# ML estimates for possibly hypothetical materials (not first-principles results)

Within an ML model of a learned potential, amorphous As71Sc23Ta6 oxynitride with 23% N is found to have a density ρ of 4.35 g/cc.
amorphous Se-Ge-Sb (11 at.% Ge and 7 at.% Sb, balance Se) was studied in an ML model of a learned potential, where its density ρ equals 4.26 g/cc.
Within an ML model of a learned potential, amorphous Ge40S45Sb15 is found to have a density ρ of 3.97 g/cc.
amorphous SiScLaON (22.4 at.% Si, 8.8 at.% Sc, 8.8 at.% La, 37.8 at.% O and 22.2 at.% N) was studied in an ML model of a learned potential, where its density ρ equals 3.97 g/cc.
amorphous Se-Sb (28 at.% Sb, balance Se) was studied in an ML model of a learned potential, where its density ρ equals 5.04 g/cc.
amorphous Ge41Ga18Te33Se8 was studied in an ML model of a learned potential, where its density ρ equals 5.09 g/cc.
amorphous Sb83Sc17 oxide was studied in an ML model of a learned potential, where its density ρ equals 4.32 g/cc.
Within an ML model of a learned potential, amorphous S-Ge-Ga (23 at.% Ge and 20 at.% Ga, balance S) is found to have a density ρ of 3.34 g/cc.
amorphous S-Ga-As-Al (20 at.% Ga, 17 at.% As and 16 at.% Al, balance S) was studied in an ML model of a learned potential, where its density ρ equals 3.21 g/cc.
Within an ML model of a learned potential, amorphous Se-Te-Pu-S (29 at.% Te, 23 at.% Pu and 10 at.% S, balance Se) is found to have a density ρ of 5.02 g/cc.
amorphous silicon scandium titanium oxide (Sc/(Si+Sc+Ti) = 0.25, Ti/(Si+Sc+Ti) = 0.17) was studied in an ML model of a learned potential, where its density ρ equals 2.73 g/cc.
Within an ML model of a learned potential, amorphous As20Te48Se32 is found to have a density ρ of 5.09 g/cc.
amorphous LaSiON (23.6 at.% La, 16.4 at.% Si, 43.8 at.% O and 16.2 at.% N) was studied in an ML model of a learned potential, where its density ρ equals 5.15 g/cc.
Within an ML model of a learned potential, amorphous Se-Ge (7 at.% Ge, balance Se) is found to have a density ρ of 4.02 g/cc.
Within an ML model of a learned potential, amorphous Al-Y-La-O (cation ratio Al:Y:La = 47:37:16) is found to have a density ρ of 4.45 g/cc.
amorphous S-Te-As-Si (20 at.% Te, 14 at.% As and 12 at.% Si, balance S) was studied in an ML model of a learned potential, where its density ρ equals 3.11 g/cc.
amorphous silicon magnesium lanthanum oxide (Mg/(Si+Mg+La) = 0.26, La/(Si+Mg+La) = 0.16) was studied in an ML model of a learned potential, where its density ρ equals 3.22 g/cc.
Within an ML model of a learned potential, amorphous Ga13As4Se62S21 is found to have a density ρ of 3.84 g/cc.
Within an ML model of a learned potential, amorphous As-Ga-Si-Ge (24 at.% Ga, 17 at.% Si and 8 at.% Ge, balance As) is found to have a density ρ of 4.47 g/cc.
Within an ML model of a learned potential, amorphous Ga22Te78 is found to have a density ρ of 5.44 g/cc.
Within an ML model of a learned potential, amorphous Ge28S72 is found to have a density ρ of 2.30 g/cc.
amorphous Ga88Mg8Zr4 oxynitride with 14% N was studied in an ML model of a learned potential, where its density ρ equals 4.29 g/cc.
Within an ML model of a learned potential, amorphous silicon yttrium strontium oxide (Y/(Si+Y+Sr) = 0.23, Sr/(Si+Y+Sr) = 0.2) is found to have a density ρ of 3.46 g/cc.
Within an ML model of a learned potential, amorphous S-Te-Sb (31 at.% Te and 9 at.% Sb, balance S) is found to have a density ρ of 3.97 g/cc.